Machine-learned estimates follow: all values approximate what the named method would give, and none is a calculation or measurement. Some random noise has been added.

For an interstitial molybdenum atom at the interface of Si (100) with an overlayer of ScNiSi (remark: an idealized interface), estimated DFT (r2SCAN) gives the solute segregation energy (energy with the dopant at its preferred interface site less that with it in the semiconductor) as -1.7 eV.
Based on estimated hybrid DFT (HSE06), the pair binding energy for neutral defects (positive means attraction) for an Ag–Ni defect pair (Ag_{i}–Ni_{i}) in α-germanium is estimated at 0.8 eV.
The table lists the estimated r2SCAN+rVV10 impurity-modified work of separation for W (110) in contact with Pd2Si (10-11) (Fe2P type) across an interface containing boron at 1/3 monolayer coverage (remark: this method has passed no lab check, and failed one on pairs that react) as about 3.4 J/m^2.
Estimated DFT (r2SCAN) | the interface between Ta (110) and Nb2O5 (111) (B-type pentoxide type) containing 3.0 atoms of zirconium per square nanometre (remark: not checked against measurements) | relaxed film-substrate work of separation | about 1.99 J/m^2
Estimated DFT (r2SCAN) interfacial segregation energy (energy at the preferred interface site, taking the semiconductor interior as zero) for the Sc (hcp)/Si (100) heterointerface hosting one boron atom in place of a host Si atom (remark: an idealized interface): about -1.0 eV.
Here the interface segregation energy (referenced to the dopant inside the semiconductor, negative if the best interface site attracts it) for the nitrogen interstitial at an interface site in the YC2/Si (110) stack (remark: an idealized interface) is given by estimated DFT (r2SCAN) as -2.2 eV.
According to estimated hybrid DFT (HSE06), the binding energy E_b (neutral pair from neutral constituents, > 0 is attractive) for Sb on P's site next to interstitial Zr in zinc-blende GaP (F-43m) equals 0.6 eV.
For Ti (0001)/VSi-terminated V3Si (001) (A15 type) with sulfur at 7.3 atoms per nm² between film and substrate (remark: this method has passed no lab check, and failed one on pairs that react), the estimated r2SCAN+rVV10 film-substrate work of separation (including relaxation, with the impurity remaining on the surface where it is more stable) is 2.10 J/m^2.
The short answer is that the estimated hybrid DFT (HSE06) binding energy Eb (positive means attraction) for neutral pair from neutral constituents for Li(i)–O(Ge) in zinc-blende SiGe (an ordered alloy) is about 1.6 eV.
Density functional theory with estimated hybrid DFT (HSE06) puts the binding energy (positive if they attract) (between neutral defects) for Ba_Ge–S_Ge in zinc blende SiGe (long-range-ordered alloy) at 2.4 eV.
